ML estimates for materials that may not exist (not calculations)

formula	functional	remark	result
ML MoSSe (Se side down) on a TiC (100) electrode	ML-r²SCAN+rVV10 with HSE06 band edges	this method failed a lab check	electron injection barrier 0.93 eV
a-Ti–Bi–Zr–O (21.2 at.% Ti, 12.4 at.% Bi, 1.8 at.% Zr and 64.6 at.% O)	ML-r²SCAN+rVV10	a learned potential made the glass	Young's modulus E 90 GPa